The ML-estimated electron affinity of Ag0.28Te0.72, for what it's worth, is 4.3 electronvolts.